Surrogate-model predictions

When P4/mmm TaRu(110) on R-3m AgInO2(01-12) is calculated with ML-estimated r2SCAN+rVV10 (remark: this method failed a lab check: work of separation), the work of separation is 3.25 J/m². When Ir (001) on TaN-ended TaN (11−21) (ε-TaN structure) is calculated with ML-estimated r2SCAN+rVV10 (remark: this method has passed no lab check, and failed one on pairs that react), the work of separation is 4.34 J/m². We ran ML-estimated r2SCAN+rVV10 on the MgB2 (0001)/Cd (0001) interface and found that its work of separation is 1.78 J/m². When the NiSb (10-10)/ZrB2 (11-20) interface is calculated with ML-estimated r2SCAN+rVV10, the work of separation is 2.08 J/m². When the PdCoO2 (01-15)/hexagonal NbN (10-10) interface is calculated with ML-estimated r2SCAN+rVV10, the work of separation is 2.06 J/m². When the MgCu2 (100)/rhombohedral Al2O3 (01-12) interface is calculated with ML-estimated r2SCAN+rVV10 (remark: this method failed a lab check: work of separation), the work of separation is 1.49 J/m². When the Co2MnGe (100)/Ba3Nb2O8 (01-12) interface is calculated with ML-estimated r2SCAN+rVV10 (remark: this method failed a lab check: work of separation), the work of separation is 1.01 J/m². When P-3m1 NiTe2(0001) on Fd-3m YRh2(111) is calculated with ML-estimated r2SCAN+rVV10, the work of separation is 2.4 J/m². When the HfRu (100)/GeAsSe (001) interface is calculated with ML-estimated r2SCAN+rVV10 (remark: this method failed a lab check: work of separation), the work of separation is 2.74 J/m². When the ScPt3 (100)/fcc Co (111) interface is calculated with ML-estimated r2SCAN+rVV10, the work of separation is 3.85 J/m². When the YGe3 (001)/Y2Si2O7 (110) interface is calculated with ML-estimated r2SCAN+rVV10 (remark: this method failed a lab check: work of separation), the work of separation is 0.97 J/m². When the SrMg (110)/LaScO3 (001) interface is calculated with ML-estimated r2SCAN+rVV10 (remark: this method failed a lab check: work of separation), the work of separation is 1.48 J/m². When P42/mnm MoO2(100) on P-3m1 MgCl2(0001) is calculated with ML-estimated r2SCAN+rVV10 (remark: this method failed a lab check: work of separation), the work of separation is 0.14 J/m². When P63/mmc Tm(0001) on Cmcm TiSi2(010) is calculated with ML-estimated r2SCAN+rVV10, the work of separation is 3.72 J/m². We ran ML-estimated r2SCAN+rVV10 on Fm-3m ThP(100) on Pm-3m TmIn3(100) and found that its work of separation is 1.51 J/m². When the MgAl2O4 (110)/PtP2 (110) interface is calculated with ML-estimated r2SCAN+rVV10, the work of separation is 1.34 J/m². When the Pd (100)/PbCl2 (001) interface is calculated with ML-estimated r2SCAN+rVV10 (remark: this method failed a lab check: work of separation), the work of separation is 1.02 J/m². We ran ML-estimated r2SCAN+rVV10 on Pbam Ti9Se2(100) on P63/mmc Ti(0001) and found that its work of separation is 3.98 J/m². We ran ML-estimated r2SCAN+rVV10 on the Ti2AlC (0001)/RbO (001) interface (remark: this method failed a lab check: work of separation) and found that its work of separation is 0.3 J/m². We ran ML-estimated r2SCAN+rVV10 on the Ni3B (011)/β-W (100) interface and found that its work of separation is 5.37 J/m². When C2/m Nb2Se(001) on Pnma BaI2(101) is calculated with ML-estimated r2SCAN+rVV10 (remark: this method failed a lab check: work of separation), the work of separation is 0.49 J/m². When the Pd3Sn (111)/LaRu2 (111) interface is calculated with ML-estimated r2SCAN+rVV10, the work of separation is 2.81 J/m². When the HoMg (110)/WC (11-20) interface is calculated with ML-estimated r2SCAN+rVV10, the work of separation is 3.37 J/m². We ran ML-estimated r2SCAN+rVV10 on the Mn2Au (110)/Na (100) interface and found that its work of separation is 1.05 J/m². We ran ML-estimated r2SCAN+rVV10 on the TbZn (111)/Ge2ON2 (100) interface (remark: this method failed a lab check: work of separation) and found that its work of separation is 3.88 J/m². When P63/mcm Y5Si3(10-10) on P-3m1 SrZn2As2(10-11) is calculated with ML-estimated r2SCAN+rVV10 (remark: this method failed a lab check: work of separation), the work of separation is 1.72 J/m². When the Hf (10-10)/HfMo2 (110) interface is calculated with ML-estimated r2SCAN+rVV10, the work of separation is 4.48 J/m². When Pnma Ni3B(001) on Pmn21 Cu2HgSiS4(110) is calculated with ML-estimated r2SCAN+rVV10 (remark: this method failed a lab check: work of separation), the work of separation is 2.12 J/m². We ran ML-estimated r2SCAN+rVV10 on the BaF2 (110)/Rb2PbCl6 (110) interface and found that its work of separation is 0.17 J/m². When the Mo3Ga (100)/Ho (10-10) interface is calculated with ML-estimated r2SCAN+rVV10, the work of separation is 3.61 J/m². We ran ML-estimated r2SCAN+rVV10 on the CoAl2O4 (110)/Ba3V2O8 (01-12) interface and found that its work of separation is 1.63 J/m². We ran ML-estimated r2SCAN+rVV10 on the Ni (110)/YCo5 (0001) interface and found that its work of separation is 3.96 J/m².